These calculated values have been blurred a little, so none is exact

## 4H-SiC, first-neighbour pair formed by H at an interstitial site and O occupying one C site
approximate HSE06 results
distance of the +3/+1 level below the conduction band: 2.71 eV